Estimates from a network trained on simulations for possibly hypothetical materials

## RaTl$_{2}$O$_{2}$ (R$\bar{3}$m)
ML-r2SCAN+rVV10 results
hole eff. mass: 0.8 mₑ